These calculated values have been blurred a little, so none is exact.

The table lists the approximate PBE0 trap level Et − Ev (0/+2) for the C–F complex (C_O–F_i) in baddeleyite (zirconia) (remark: C_O–F_i(+2) can rearrange into a lower defect; C_O–F_i(0) can rearrange into a lower defect; the host may rearrange around C_O–F_i(0); C_O–F_i can rearrange into a lower defect) as 3.08 eV.
This section concerns the Al–Ti complex (Al_Zr–Ti_Hf) in HZO (Pc, atomically ordered alloy), whose trap level Et − Ev (-3/-2) in approximate PBE0 is 5.9 eV.
Our approximate r²SCAN estimate of the trap level Et − Ev (+1/+2) for the Zr–N complex (Zr_Al–N_i) in aluminum nitride is about 0.41 eV.
In the case of a F vacancy (V_F) in fluorite calcium fluoride, the trap level Et − Ev (-1/0) from approximate PBE0 is 8.85 eV.
For the trap level Et − Ev (+2/+3) for the N–N complex (N_O–N_O) in magnesium oxide, the approximate HSE06 value is about 1.17 eV.
The approximate HSE06 result for the trap level Et − Ev (-2/+1) of the N–Sc complex (N_O–Sc_Zr) in monoclinic zirconia is 2.51 eV.
Applied to the F–vacancy complex (F_O–V_Hf) in monoclinic hafnium oxide (remark: the host may rearrange around F_O–v_Hf(-1)), approximate HSE06 gives the trap level Et − Ev (-3/-1) as about 1.60 eV.
In the case of the Hf–N complex (Hf_Al–N_O) in theta-alumina, the trap level Et − Ev (0/+1) from approximate HSE06 is 1.96 eV.
At the approximate r²SCAN level, the trap level Et − Ev (0/+2) for interstitial H next to interstitial H in MgO (Fm-3m) is 2.92 eV.
Turning to the La–Na complex (La_Ca–Na_Ca) in calcium fluoride (Fm-3m) (remark: the host may rearrange around La_Ca–Na_Ca(-2)), the approximate HSE06 trap level Et − Ev (-2/-1) amounts to about 9.13 eV.
Result for substitutional S on the O site (S_O) in quartz (silica) (P3221), approximate r²SCAN level, trap level Et − Ev (0/+1): 0.70 eV.
Estimated trap level Et − Ev (-3/0) for the Cd–vacancy complex (Cd_In–V_In) in indium phosphide (remark: Cd_In–v_In(0) can rearrange into a lower defect; the host may rearrange around Cd_In–v_In(0); Cd_In–v_In can rearrange into a lower defect) (approximate HSE06): 0.6 eV.
Next is the Ga–S complex (Ga_Si–S_O) in alpha-quartz silica (remark: Ga_Si–S_O(+3) has rearranged away from the named sites; Ga_Si–S_O(+3) may not be converged), where approximate r²SCAN puts the trap level Et − Ev (+2/+3) at -0.42 eV.
We report the approximate PBE0 trap level Et − Ev (0/+1) for the C–S complex (C_O–S_O) in α-quartz silica (P3221) as about 4.54 eV.
The entry for the Ge–vacancy complex (Ge_Zr–V_Zr) in baddeleyite (zirconia) (remark: the host may rearrange around Ge_Zr–v_Zr(-2); Ge_Zr–v_Zr(-4) may not be converged) records the approximate PBE0 trap level Et − Ev (-4/-2) as 2.46 eV.
[approximate r²SCAN] The trap level Et − Ev (-4/-3) for Li on Ga's site next to Li on Ga's site in wurtzite GaN (P63mc) (remark: Li_Ga–Li_Ga(-4) may not be converged) is 2.58 eV.
